Estimated by a model fitted to DFT

1. Os(101̄1) (P6₃/mmc) with a TaRu(101) (P4/mmm) overlayer: ML-predicted r2SCAN+rVV10 interface separation energy 6.4 J m-2
2. YSe(100) (Fm3̄m) with a CuAu₃(110) (Pm3̄m) overlayer: ML-predicted r2SCAN+rVV10 interface separation energy 2.1 J m-2
3. CsPbBr₃(010) (Pnma) with a ZnSe(110) (F4̄3m) overlayer: ML-predicted r2SCAN+rVV10 interface separation energy 0.4 J m-2
4. BiGaO₃(001) (Pcca) with a HfSi(210) (Pnma) overlayer: ML-predicted r2SCAN+rVV10 (remark: this method failed a lab check: work of separation) interface separation energy 1.4 J m-2
5. BaAu₂P₄(111) (Fddd) with a Nb(110) (Im3̄m) overlayer: ML-predicted r2SCAN+rVV10 (remark: this method failed a lab check: work of separation) interface separation energy 2.5 J m-2
6. Sc(0001) bonded to Nb₂C(011̄1) (anti-CdI2 type): ML-predicted r2SCAN+rVV10 (remark: this method has passed no lab check, and failed one on pairs that react) work of interfacial separation per unit area 3.5 J m-2
7. RuS₂(100) (Pa3̄) with a BaZnOS(010) (Cmcm) overlayer: ML-predicted r2SCAN+rVV10 interface separation energy 0.8 J m-2
8. MgO(100) (Fm3̄m) with a Cs₂O(101̄4) (R3̄m) overlayer: ML-predicted r2SCAN+rVV10 interface separation energy 0.6 J m-2